Approximate values from a learned model (not calculations):

LiInUBr6 (space group P-31c, #163) | ML-r2SCAN+U+rVV10 | me* 20.1 m_0
Be3Ge3B12As8 (space group Pc, #7), Ni substituting for Be (NiBe) | ML-HSE06 (remark: further charges may be stable) | acceptor ionization energy (0/-1) 0.82 eV
Y4Ti3O12 (space group R-3, #148) | ML-r²SCAN | αV/3 at 300 K 9.7 10⁻⁶/K
Ir7Ag (space group Pmmm, #47), neutral Ir-site vacancy (VIr), Ir-rich | ML-r²SCAN | E_f 1.03 eV
Hf5Te (space group C2/m, #12) | ML-r²SCAN | estimated band gap 0.00 eV
WSi2As4 (space group P-6m2, #187) | ML-r²SCAN (remark: without LO-TO splitting) | top zone-centre optical mode 474 cm⁻¹
TaSi4Mn5 (space group P4/mmm, #123) | ML-r²SCAN | shear modulus μ 121 GPa
Zr15Fe16SiB2Rh3W (space group P2/m, #10), (21-1) surface plane | an ML model of the study of adsorption in HSE06 (starting from r2SCAN's structures) | ΔE_H* (HSE06) -1.17 eV
Sr6Ca8In4Pd9Pt2 (space group Amm2, #38) | ML-r2SCAN+rVV10 | B0 49.8 GPa
Mo3S (space group I-42m) | ML-r²SCAN | electrical resistivity at 300 K 174 μΩ·cm
Al0.9375Ga0.0625P/In0.25Al0.75As0.5P0.5 heterojunction, pseudomorphic on GaAs(001) | ML-HSE06 with spin–orbit coupling (remark: this method failed a lab check) | conduction band offset ΔEc (positive if lower in Al0.9375Ga0.0625P) 0.39 eV
Sr3TcO6 (space group P21/c, #14) | ML-PBEsol | shear modulus μ 44.9 GPa
Na2GaIO6 (space group R3, #146) | ML-HSE06 | estimated band gap 4.24 eV
Nb (110) in contact with WO3 (−101) | ML-r2SCAN+rVV10 with HSE06 band edges | Ec − EF at the interface -0.11 eV
Ba2Au4InGa3 (space group P-4m2, #115) | ML-r²SCAN | intraband plasma frequency 4.34 eV
BaAg2VSeS3 (space group R3m) | ML-r²SCAN | ΔEf -1.02 eV atom⁻¹
La2Ni5Ir5 (space group Pmmm, #47) | ML-r²SCAN | B0 197 GPa
K3TaAlTeO3F9 (space group R3c) | ML-r²SCAN | valence-band hole effective mass 18.3 m_0
orthorhombic Co2Si (001) covered by TiSi2 (010) [Cmcm] | ML-r2SCAN+rVV10 (remark: this method failed a lab check) | interfacial work of separation 4.22 J/m2
CaLaO(AlO3) (space group Pnma) | ML-HSE06 | estimated band gap 5.15 eV
Al48HfGe11O96 (space group C2/m, #12), Cl substituting for O (ClO) | ML-HSE06 (remark: further charges may be stable) | acceptor ionization energy (0/-1) 5.14 eV
BaCaV2Bi2O10 (space group P21/c, #14), vanadium antisite on the Ca site | ML-HSE06 (remark: further charges may be stable) | (+1/0) CTL above the VBM 2.94 eV
OsO2 on a c-BN (001) substrate | ML-r²SCAN | interface energy E_int -1.36 J/m2
BeZnP4 (space group C2221), (401) surface, from the bulk band edges | ML-HSE06 | ionisation energy 5.71 eV